Estimates, from a fitted model

ML-estimated highest phonon frequency [meV]:
P4Se22Si3Tb4 is 64.6
V0.84Cr0.19Al0.0297In0.0003O2 is 114
C2CuPt is 169
HoNiO4 is 90.3
H9Rb2Re is 250
Na2S2Sr is 29.4
CoEu2Ge2S6Se is 53.1
Na5P3Zr (space group No. 14) is 42.0